Estimates from a network trained on simulations for possibly hypothetical materials (not first-principles results).

We ran ML-DFT-r2SCAN on calcium monocarbide [No. 71] and found that its E_f is -0.09 eV per atom.

When the (20-3) surface of CoPt3Sn4 [No. 11] is calculated with ML-DFT-r2SCAN, the CO adsorption energy using the regularized-restored SCAN (r²SCAN) functional is -1.55 eV.

When Mg9Zn10GaRh8 [No. 35] is calculated with ML-r²SCAN, quasi-harmonic to first order, the α_V/3 at room temperature (r2SCAN) is 13.7 10⁻⁶/K.

We ran ML-DFT-r2SCAN on a MgW/amorphous HfSiO4 stack (remark: a learned potential made the glass) and found that its unrelaxed W_sep is 1.45 J/m^2.

When NaEuTe2 [No. 166] is calculated with ML-DFT-PBEsol, the resistivity ρ at 300 K is 71 μΩ cm.

When the B–Pr exchange defect in PrSiB3 [No. 65] (charge: 0) is calculated with ML-DFT-r2SCAN, the defect formation energy E_form of a closely spaced antisite pair is 8.39 eV.

We ran ML-r²SCAN+rVV10 with HSE06 band edges on P63/mmc Ti3Al(0001) on Fm-3m MgO(100) (remark: this method failed a lab check) and found that its Φ_Bn is 2.22 eV.

We ran ML-DFT-HSE06 on Zr6FeAg2 [No. 189] and found that its predicted band-gap energy is 0.00 eV.

We ran ML-DFT-r2SCAN on La2IrAu3Al4 [No. 115] and found that its E_f is -0.85 eV per atom.

We ran ML-DFT-r2SCAN on a neutral N-site vacancy in Na2Pr4Hf5N7 [No. 164] (nitrogen-rich environment) and found that its E_form is 4.09 eV.

We ran ML-r²SCAN with hybrid band edges on amorphous Hf0.8Be0.2O1.8 in contact with GaAs (remark: a learned potential made the glass; this method failed a lab check) and found that its conduction band offset (Hf0.8Be0.2O1.8 relative to GaAs) is 2.22 eV.

When amorphous Si48La28Mo16Ti8 oxide is calculated with ML-DFT-r2SCAN (remark: a learned potential made the glass), the ΔE_f is -3.04 eV per atom.

We ran ML-DFT-r2SCAN on In3Cu2AsPd8 [No. 164] and found that its plasma frequency ω_p is 4.73 eV.

When Fm-3m Ag(100) on P21/m Bi2In4S9(001) is calculated with ML-r²SCAN+rVV10 (remark: this method failed a lab check), the W_sep is 0.97 J/m^2.

When the Si0.9375Ge0.03125Sn0.03125/Ge heterojunction, coherently strained to (001)-oriented Si is calculated with ML-HSE06+SOC (remark: this method failed a lab check), the conduction-band edge of Ge above that of Si0.9375Ge0.03125Sn0.03125 is 0.40 eV.

We ran ML-DFT-HSE06 on Fe9Ni16Pd11 [No. 139] and found that its predicted band-gap energy is 0.00 eV.